Note: every value here is a machine-learned estimate of the named method's result; none was calculated or measured. Some random noise has been added.

For the binding energy (separated minus paired, all defects neutral) for the nearest-neighbour configuration of Be substituting for Mg and C at a site normally held by O in rock-salt MgO, the ML-estimated HSE06 value is 0.9 eV.
In this work, the binding energy of the added interstitial for an extra S atom between lattice sites added to a single Ge3V defect in silicon (remark: all defects neutral) at the ML-estimated HSE06 level is 4.6 eV.
The ML-estimated HSE06 neutral-pair binding energy for a defect pair in SiGe, ordered as zinc blende (the real alloy is random) with a single As atom replacing Si next to the P_Si substitutional defect is 0.44 eV.
For a system consisting of the Pb(111)/Zr-ended Zr2SnC(0001) (211 MAX structure) boundary decorated with 1.3e15 Cl atoms per square centimetre (remark: this method has passed no lab check, and failed one on pairs that react), the ML-estimated r2SCAN+rVV10 relaxed adhesion energy (work per area to split the interface, minimized over which surface keeps the impurity) is 1.2 J/m².
Note that the ML-estimated r2SCAN+rVV10 impurity-modified work of separation for the CoAl(110)/MoB2(01-12) (rhombohedral MoB2 structure) interface after the addition of Al at a dose of 1.1e15 cm^-2 (remark: this method has passed no lab check, and failed one on pairs that react) is about 3.3 J/m2.
Based on ML-estimated HSE06, the pair stabilization energy (energy saved by combining two neutral defects into a neutral complex) for the W-on-Si substitution and F occupying one Ge site in adjacent positions in the SiGe, ordered as zinc blende (the real alloy is random) lattice is estimated at about 3.1 eV.
We report the ML-estimated r2SCAN minimum segregation energy (interface minus semiconductor interior, at the most favourable site) for an interface between NiGe and Si(001) containing Se at a site normally held by Si (remark: an idealized interface) as about -1.8 eV.
ML-estimated r2SCAN+rVV10 | Sn(100) in contact with AlF3(11-20) (rhombohedral trifluoride structure) across an interface containing 8.7 Cr atoms per square nanometre (remark: this method failed a lab check: a work of adhesion's change between two substrates) | work of separation (relaxed separated slabs minus the joined interface, per unit area, with the impurity on its preferred side) | 0.46 J/m2
Note on Sn(100) in contact with rhombohedral MoB2-type MoB2(10-14) across an interface containing O at 9.6 atoms per nm² (remark: not checked against measurements): interfacial work of separation with ML-estimated r2SCAN is about 0.7 J/m2.
Evaluating the defect-pair binding energy for the C_i defect next to As at a site normally held by Se in WSe2 (P63/mmc) (remark: all defects neutral) with ML-estimated HSE06 gives 1.0 eV.
Question: For the Rh(111)/Li3PO4(110) (lithiophosphate structure) stack with 2.6 H atoms per square nanometre between the layers (remark: not checked against measurements), what is the relaxed separation work (lower of the values for leaving the impurity on the film or on the substrate) in ML-estimated r2SCAN? Answer: about 0.4 J/m2.
Applied to the Cr adatom next to one W atom adsorbed on the sheet in monolayer MoS2 (remark: all defects neutral), ML-estimated HSE06 gives the defect-pair binding energy as 2.5 eV.
Modelling Fe at an interstitial site in the first coordination shell of one Cu atom in an interstitial position in bulk 2H-MoS2 with ML-estimated HSE06, one finds that the pair binding energy (energy of the isolated neutral defects minus that of the neutral pair) is 0.5 eV.
Evaluating the binding energy (energy released when two neutral defects form a neutral pair) for Sr on the Si sublattice immediately neighbouring the In-on-Si substitution in Si (Fd-3m) with ML-estimated HSE06 gives 1.01 eV.
At the ML-estimated HSE06 level, the neutral complex binding energy for the Ta_i defect and Au occupying one In site side by side in crystalline InGaZnO4, with Ga and Zn ordered in rows is 4.8 eV.
In ML-estimated r2SCAN, the relaxed adhesion energy (work per area to split the interface, minimized over which surface keeps the impurity) associated with ScB2(10-11) (aluminium diboride structure) covered first with B at 13.1 atoms per nm² and then with In(101) (remark: not checked against measurements) is 1.08 J/m2.
